{"formula": "Ba2Mn2Al6Zn3Ga3Si3", "sg": "Pm, no. 6", "xc": "ML-r2SCAN meta-GGA", "calculated density [g cm⁻³]": 4.7}
{"formula": "Ta3Mo2As2", "sg": "P-4m2, no. 115", "xc": "ML-r2SCAN meta-GGA", "Young modulus [GPa]": 230}